## Bi6TiB3Cl3O14 (P4/mmm, #123)
ML-r2SCAN meta-GGA results
vibrational free energy (50 K): 70.2 meV/atom

## GaAgSr2O6 (P2_1, #4)
ML-r2SCAN meta-GGA results
vibrational free energy (50 K): 57.5 meV/atom

## SrCa4Te5 (P1, #1)
ML-r2SCAN+rVV10 results
vibrational free energy (50 K): 21.2 meV/atom

## Sr4YMoO8 (C2/m)
ML-r2SCAN+U results
vibrational free energy (50 K): 51.6 meV/atom

## Fe5Si3 (C2/c, #15)
ML-r2SCAN meta-GGA results
vibrational free energy (50 K): 48.7 meV/atom

## Co5Ga3CrTi4Hf6 (P3, #143)
ML-r2SCAN meta-GGA results
vibrational free energy (50 K): 30.8 meV/atom

## As6Ti2O (Fm-3m, #225)
ML-r2SCAN meta-GGA results
vibrational free energy (50 K): 35.0 meV/atom

## Si7GeTe16 (I2_12_12_1, #24)
ML-r2SCAN+rVV10 results
vibrational free energy (50 K): 27.9 meV/atom

## AgNbTi2As6 (Imm2, #44)
ML-r2SCAN meta-GGA results
vibrational free energy (50 K): 32.2 meV/atom

## NbAgSr2O6 (P2_1/c, #14)
ML-r2SCAN meta-GGA results
vibrational free energy (50 K): 55.4 meV/atom

## TaCuNa2Se4 (Fddd, #70)
ML-r2SCAN meta-GGA results
vibrational free energy (50 K): 23.8 meV/atom

## MoCrIn2O6 (R3, #146)
ML-r2SCAN+U results
vibrational free energy (50 K): 65.0 meV/atom

## ytterbium oxide chloride (P4/nmm, #129)
ML-r2SCAN+rVV10 results
vibrational free energy (50 K): 45.4 meV/atom

## Cu2GeSe3 (Cc)
ML-r2SCAN meta-GGA results
vibrational free energy (50 K): 26.8 meV/atom

## Cu3PSe3S (Pmn21)
ML-r2SCAN meta-GGA results
vibrational free energy (50 K): 32.3 meV/atom

## LuOF (P4/nmm)
ML-r2SCAN+rVV10 results
vibrational free energy (50 K): 54.3 meV/atom

## SnCs2As2 (Ibam, #72)
ML-r2SCAN+rVV10 results
vibrational free energy (50 K): 15.6 meV/atom

## W3Mo3Ti3C8 (P2_1/c, #14)
ML-r2SCAN meta-GGA results
vibrational free energy (50 K): 75.0 meV/atom

## Ga3BiO8 (P1, #1)
ML-r2SCAN+U results
vibrational free energy (50 K): 69.1 meV/atom

## LuYO3 (Pnma, #62)
ML-r2SCAN+U results
vibrational free energy (50 K): 56.3 meV/atom

## CaAsTe3 (C2/m, #12)
ML-r2SCAN+rVV10 results
vibrational free energy (50 K): 19.5 meV/atom

## PdYSr2O6 (P2_1/c, #14)
ML-r2SCAN meta-GGA results
vibrational free energy (50 K): 54.0 meV/atom

## Cu2Bi2O5 (Pcc2, #27)
ML-r2SCAN meta-GGA results
vibrational free energy (50 K): 53.5 meV/atom

## Be2GeSiAs4 (I-4, #82)
ML-r2SCAN+rVV10 results
vibrational free energy (50 K): 53.0 meV/atom

## MgMnCl4 (P21/c)
ML-r2SCAN+U results
vibrational free energy (50 K): 32.3 meV/atom

## Na2Sb4O11 (C2/m, #12)
ML-r2SCAN meta-GGA results
vibrational free energy (50 K): 69.2 meV/atom

## LaZr7B2CS6 (Pnma)
ML-r2SCAN meta-GGA results
vibrational free energy (50 K): 48.7 meV/atom

## InZrNi2 (Fm-3m, #225)
ML-r2SCAN meta-GGA results
vibrational free energy (50 K): 26.0 meV/atom

## ThFe2Ge2 (I4/mmm)
ML-r2SCAN meta-GGA results
vibrational free energy (50 K): 29.0 meV/atom

## CsTcGe2Mo2O13 (P-1, #2)
ML-r2SCAN+U results
vibrational free energy (50 K): 72.3 meV/atom

## Al2Ru (I4/mmm, #139)
ML-r2SCAN meta-GGA results
vibrational free energy (50 K): 50.9 meV/atom

## PrSO4Cl (P2_1/c, #14)
ML-r2SCAN meta-GGA results
vibrational free energy (50 K): 80.2 meV/atom